Neural-network predictions.

1L-PbI$_{2}$/NiSi$_{2}$(110) by ML-r2SCAN+rVV10 with HSE06 band edges (remark: this method failed a lab check) → Φ$_{Bn}$ 0.31 eV